Approximate values: calculated results with some random noise added.

Within the approximate r²SCAN+rVV10 with HSE06 band edges approximation, the conduction band offset E$_c$(CdTe) − E$_c$(CaCl$_2$) for the CdTe(110)/CaCl$_2$(110) interface takes the value about -2.24 eV.
At the approximate HSE06 level, the pair binding energy for neutral defects (positive = bound) for a germanium dopant on a gallium site next to a sulfur dopant on an oxygen site in beta-Ga$_2$O$_3$ is -0.10 eV.
Applied to R-3m KLuS2(10-14) on R-3c TeO3(01-12), approximate r²SCAN+rVV10 with HSE06 band edges gives the valence band offset E$_v$(KLuS$_2$) − E$_v$(TeO$_3$) as about 1.74 eV.
Within the approximate r2SCAN approximation, the charge-state transition level (2+/+) referenced to the VBM for phosphorus at a substitutional site next to phosphorus at a substitutional site in diamond-cubic Ge (Fd$\bar{3}$m, cubic) takes the value 0.24 eV.
We consider a carbon dopant on a boron site next to a magnesium dopant on a boron site in h-BN, for which the approximate r2SCAN pair binding energy for $\mathrm{C_{B}}$ (q = +1) + $\mathrm{Mg_{B}}$ (q = -1) ⇌ ($\mathrm{C_{B}}$–$\mathrm{Mg_{B}}$) (q = 0) (positive = bound) is about 1.87 eV.
In this work, the hole injection barrier for an a-Y$_2$O$_3$/In$_2$AsP stack (remark: a learned potential made the glass; this method failed its lab check) at the approximate r²SCAN with hybrid band edges level is about 2.43 eV.
Based on approximate PBE0, the charge-state transition level (+/0) referenced to the VBM for a germanium dopant on a zirconium site in monoclinic ZrO$_2$ (P2$_1$/c, monoclinic) is estimated at 1.20 eV.
Note that the approximate r2SCAN lowest energy found at a separation of 4.51 Å relative to the nearest-neighbor pair (charge state -2) for a nitrogen dopant on an oxygen site next to a nitrogen dopant on an oxygen site in anatase TiO$_2$ (remark: a level of N_O–N_O may be missing) is about -0.05 eV.
Method: approximate HSE06; property: pair binding energy for neutral defects (positive = bound); structure: an indium dopant on a gallium site next to a sulfur dopant on an oxygen site in β-Ga$_2$O$_3$ (C2/m, monoclinic); value: about 0.13 eV.
Result for WSi2N4 on Sb2Te2Se (remark: this method failed a lab check: barrier for holes), approximate r²SCAN+rVV10 with HSE06 band edges level, valence band offset E$_v$(Sb$_2$Te$_2$Se) − E$_v$(WSi$_2$N$_4$): about 0.9 eV.
The approximate r2SCAN result for the lowest energy found at a separation of 3.39 Å relative to the nearest-neighbor pair (charge state 0) of N on O's site next to P on Ge's site in alpha-quartz GeO2 (P3121) is 0.84 eV.
Density functional theory with approximate r²SCAN with HSE06 band edges puts the Schottky barrier Φ$_p$ for Nb$_3$Os/4H-SiC(0001) (remark: this method failed its lab check) at about 1.90 eV.
Method: approximate HSE06 with spin–orbit coupling; property: conduction band offset E$_c$(GaAs$_{0.5625}$P$_{0.4375}$) − E$_c$(GaAs); structure: GaAs/GaAs0.5625P0.4375 on GaAs(001); value: about 0.2 eV.
